# ML estimates for real and hypothetical materials

a-GeO1.71N0.19/1L-WS2
functional: ML-r²SCAN with hybrid band edges
remark: a learned potential made the glass; this method failed a lab check
electron tunneling barrier: 0.21 eV

Zn3VO6H3 (P-6m2)
functional: ML-DFT-HSE06
estimated electronic band gap: 3.42 eV

GaInS3 (11-20) surface (P61)
functional: ML-r²SCAN+rVV10
ionization potential (IP): 6.38 eV

TiZr3H6O5 (R-3m)
functional: ML-DFT-r2SCAN
compression modulus: 166 GPa

NiSi26C27 (F-43m)
functional: ML-DFT-r2SCAN
shear modulus G: 178 GPa

amorphous germanium-silicon-tellurium (17 at.% Ge, 47 at.% Si and 36 at.% Te)
functional: ML-DFT-r2SCAN
remark: a learned potential made the glass
total dielectric constant (electronic + ionic): 16.0

B16TeSe15 (Cm), Te migration by the vacancy mechanism, charge: 2, path: the easiest
functional: ML-r²SCAN+rVV10 on a learned potential's paths
activation energy for migration: 2.34 eV

cubic KZnF3 (110)/orthorhombic AlInN2 (010) [wurtzite (10-10)] junction
functional: ML-r²SCAN+rVV10 with HSE06 band edges
valence band lineup (KZnF3 measured from AlInN2): -2.64 eV

cubic SrF2 (111)/tetragonal CuGaSe2 (101) junction
functional: ML-r²SCAN+rVV10 with HSE06 band edges
valence band lineup (SrF2 measured from CuGaSe2): -4.75 eV

KTa0.5Sb0.5O3/NaTaO3 on AgNbO3(001)
functional: an ML model of a dielectric-dependent hybrid with spin–orbit coupling
remark: this method failed a lab check
valence band lineup (KTa0.5Sb0.5O3 measured from NaTaO3): -0.26 eV

NbGaO4 (Cmcm), Ga self-interstitial (Ga_i), in the growth that favours it most
functional: ML-r²SCAN with HSE06 band edges
remark: further charges may be stable
defect formation energy E^f for a mid-gap Fermi level: -0.40 eV

Zr3N4 (P63/m)
functional: ML-G0W0 with spin-orbit coupling
estimated electronic band gap: 2.36 eV

amorphous Ti18.5Bi17.8O63.7
functional: ML-r²SCAN+rVV10
remark: a learned potential made the glass
Young modulus: 77 GPa

amorphous Al17.5Ba10.3Si6Ge6O60.3
functional: ML-r²SCAN+rVV10
remark: a learned potential made the glass
Young modulus: 68 GPa

Sn2Cd2As3P (P21/m)
functional: ML-r²SCANh
remark: without LO-TO splitting
highest Γ-point phonon frequency: 318 cm^-1

AlTa2LaC2 (P63/mmc)
functional: ML-DFT-r2SCAN
compression modulus: 157 GPa